Estimated by a model fitted to DFT

* α-Al2O3, phosphorus atom occupying an oxygen site beside a Fe_Al substitution: surrogate HSE06 (remark: shallow levels aren't counted) transition level below conduction band (+3/+2) 6.38 eV